Formula, Functional, Remark, Electron injection barrier [eV]
Rh2P/N-terminated diamond(001) stack, ML-r²SCAN with HSE06 band edges, this method failed a lab check, 3.27
Nb3In/GaP(001) stack, ML-r²SCAN with HSE06 band edges, this method failed a lab check, 1.09
CoGa3/Si(001) stack, ML-r²SCAN with HSE06 band edges, this method failed a lab check, 0.50
TiAl3/diamond(001) stack, ML-r²SCAN with HSE06 band edges, this method failed a lab check, 3.99
ZrGa2/SiGe(001) stack, ML-r²SCAN with HSE06 band edges, this method failed a lab check, 0.44
Ni3Sb on InP(001), ML-r²SCAN with HSE06 band edges, this method failed a lab check, 0.36
HfIr3/InGaAs2(001) stack, ML-r²SCAN with HSE06 band edges, this method failed a lab check, -0.03
La5Si3/β-Ga2O3(010) stack, ML-r²SCAN with HSE06 band edges, this method failed a lab check, 0.10
"Ca2N/Si(110) stack, with segregated Ge", ML-r²SCAN with HSE06 band edges, this method failed a lab check, 0.57
LaIr5/AlGaN2(0001) stack, ML-r²SCAN with HSE06 band edges, this method failed a lab check, 1.62
HfGa3/diamond(001) stack, ML-r²SCAN with HSE06 band edges, this method failed a lab check, 4.04
TaRu/Ge(110) stack, ML-r²SCAN with HSE06 band edges, this method failed a lab check, 0.61
CaGe/6H-SiC(0001) stack, ML-r²SCAN with HSE06 band edges, this method failed a lab check, 0.62
OsO2/diamond(111) stack, ML-r²SCAN with HSE06 band edges, this method failed a lab check, 4.12
CaGe on GaN(000-1), ML-r²SCAN with HSE06 band edges, this method failed a lab check, 1.24
TaPt2/diamond(111) stack, ML-r²SCAN with HSE06 band edges, this method failed a lab check, 4.21